ML-DFT-HSE06 gives the (110) Zn4O3S surface (I-42m) (from the bulk band edges) a VBM depth below vacuum of 6.87 eV.
ML-DFT-HSE06 gives the (10-1) ordered Sr0.75Ca0.25SnO3 surface (Pm) (from the bulk band edges) a VBM depth below vacuum of 6.75 eV.
ML-DFT-r2SCAN predicts that the (213) facet of barium copper fluoride Ba2CuF6 (I4/mmm) (from the bulk band edges) has a VBM depth below vacuum of 5.61 eV.
ML-r²SCAN+U gives the (010) K6Fe6SnSi17O48 surface (P1) (from the bulk band edges) a VBM depth below vacuum of 6.43 eV.